Learned estimates of DFT results for materials that may not exist (not first-principles results).

Formula & Space group & Theory & Static dielectric constant ε0 \\
\hline
Ba(O2)3 & C2/c & ML-r2SCAN and HSE06 & 10.5 \\